| Crystal | Symmetry | Method | Estimated band gap [eV] |
|---|---|---|---|
| Ta₂OsSi | P4₂/n, no. 86 | ML-r²SCAN | 0.0 |